Surrogate-model predictions

When Fm-3m Ag(100) on I4/mcm CuAl2(110) is calculated with surrogate r2SCAN+rVV10, the work of separation W$_{sep}$ is 2.11 J/m².
When RuO$_2$(100) on Hf(0001) is calculated with surrogate r2SCAN+rVV10, the work of separation W$_{sep}$ is 6.52 J/m².
We ran surrogate r2SCAN+rVV10 on AlB2-type YSi$_2$(10$\bar{1}$1) on Ru(10$\bar{1}$1) and found that its work of separation W$_{sep}$ is 3.91 J/m².
When NbIr(101) on Ba$_2$TiO$_4$(001) is calculated with surrogate r2SCAN+rVV10 (remark: this method failed a lab check: work of separation), the work of separation W$_{sep}$ is 1.3 J/m².
When MoGe$_2$(101) on Ni$_2$Si(100) is calculated with surrogate r2SCAN+rVV10, the work of separation W$_{sep}$ is 3.45 J/m².
When MnPd(001) on CoSi$_2$(110) is calculated with surrogate r2SCAN+rVV10, the work of separation W$_{sep}$ is 3.51 J/m².
We ran surrogate r2SCAN+rVV10 on the Ir(111)/MoB(112) interface (remark: this method has passed no lab check, and failed one on pairs that react) and found that its work of separation W$_{sep}$ is 4.97 J/m².
When PdTe(10$\bar{1}$0) on SrSn(010) is calculated with surrogate r2SCAN+rVV10, the work of separation W$_{sep}$ is 1.07 J/m².
When F-43m ZnTe(111)B on F-43m GaSb(111)B is calculated with surrogate r2SCAN+rVV10, the work of separation W$_{sep}$ is 0.6 J/m².
We ran surrogate r2SCAN+rVV10 on Im-3m Cr(111) on Fm-3m YH2(110) and found that its work of separation W$_{sep}$ is 2.22 J/m².
When R-3m RbPrSe2(0001) on F-43m SiC(110) is calculated with surrogate r2SCAN+rVV10, the work of separation W$_{sep}$ is 0.44 J/m².
We ran surrogate r2SCAN+rVV10 on BaTe$_2$(112) on CdTe(100) and found that its work of separation W$_{sep}$ is 0.55 J/m².
We ran surrogate r2SCAN+rVV10 on P4/mmm CoPt(001) on Fm-3m Co2MnSi(111) and found that its work of separation W$_{sep}$ is 4.65 J/m².
When RuAl(110) on hexagonal Si$_3$N$_4$(11$\bar{2}$0) is calculated with surrogate r2SCAN+rVV10 (remark: this method failed a lab check: work of separation), the work of separation W$_{sep}$ is 3.16 J/m².
We ran surrogate r2SCAN+rVV10 on P-421m BaS3(101) on R-3m Sr2NI(0001) and found that its work of separation W$_{sep}$ is 0.31 J/m².
When Ag(111) on TiSi(210) (FeB structure) is calculated with surrogate r2SCAN+rVV10 (remark: this method has passed no lab check, and failed one on pairs that react), the work of separation W$_{sep}$ is 1.99 J/m².